Estimated by a model fitted to DFT

Ir₃Si (110) on top of Pd₂Ge (10-10) was studied in ML-estimated r2SCAN+rVV10, where its ideal work of separation equals 3.9 J/m^2.

Within ML-estimated r2SCAN+rVV10, Pm-3n Mo3Ge(100) on P-3m1 Co2AlSi2(0001) is found to have an ideal work of separation of 3.91 J/m^2.